# Output of a DFT surrogate for possibly hypothetical materials (not calculations)

rhombohedral NaRhO2(10-14) covered by TaN(11-20) [P-62m] | ML-r2SCAN+rVV10 with HSE06 band edges (remark: this method failed a lab check) | Ec − EF at the interface 2.16 eV
tetragonal Ca3BN3(110) covered by cubic Cu(110) | ML-r2SCAN+rVV10 with HSE06 band edges (remark: this method failed a lab check) | Ec − EF at the interface 0.33 eV